A machine-learned model estimated all of the following values to approximate the stated functional; they are not calculations or measurements. Some random noise has been added.

What does ML-predicted HSE06 give for the pair binding energy of a defect pair in rutile GeO2 with one Mn atom in an interstitial position next to the Ca_Ge substitutional defect (remark: all defects neutral)? 4.92 eV.
The short answer is that the ML-predicted HSE06 binding energy (drop in energy from two distant neutral defects to one neutral pair) for a complex of the Ag_Si substitutional defect and S at a site normally held by C at nearest-neighbour separation in 3C-SiC is about 3.7 eV.
Estimated defect-pair binding energy (all species neutral, positive for attraction) for Ag at an interstitial site taken up by an empty Mo lattice site in MoS2 (P63/mmc) (ML-predicted HSE06): 2.5 eV.
ML-predicted HSE06 puts the neutral-state binding energy for the nearest-neighbour configuration of substitutional Hf on the Zr site and F substituting for O in ZrSiO4 (I41/amd) at 0.8 eV.
Note on a pair of adjacent defects in rutile TiO2 comprising La occupying one Ti site and the As_O substitutional defect (remark: all defects neutral): pair binding energy with ML-predicted HSE06 is about 1.7 eV.
The ML-predicted HSE06 result for the pairing energy (isolated neutral defects minus neutral pair, positive if bound) of substitutional F on the O site adjacent to the Ba-on-Ge substitution in rutile GeO2 is 4.1 eV.
For a defect pair in wurtzite GaN with one Ti atom in an interstitial position next to interstitial Cu, the binding energy (energy released when two neutral defects form a neutral pair) expected from ML-predicted HSE06 is 1.15 eV.
For the defect-defect binding energy for H at an interstitial site in the first coordination shell of La at a site normally held by Zn in ZnTe (remark: all defects neutral), the ML-predicted HSE06 value is about 1.5 eV.
The ML-predicted HSE06 functional places the neutral-pair binding energy (positive when the pair is more stable than its separate neutral parts) for a pair of adjacent defects in GaP (F-43m) comprising Ca occupying one Ga site and an extra S atom between lattice sites at 1.2 eV.
The ML-predicted HSE06 neutral complex binding energy for the Zn monovacancy in ZnTe (F-43m) after capturing a single Zr interstitial is 3.68 eV.
The value we adopt for the ML-predicted HSE06 binding energy (energy released when two neutral defects form a neutral pair) of a pair of adjacent defects in zircon, ZrSiO4 comprising a single Ni interstitial and substitutional Sn on the Zr site is 1.5 eV.
For the binding energy (cost of moving the two defects far apart, all species neutral) for a complex of the Be-on-In substitution and F substituting for P at nearest-neighbour separation in InP (F-43m), the ML-predicted HSE06 value is 1.45 eV.
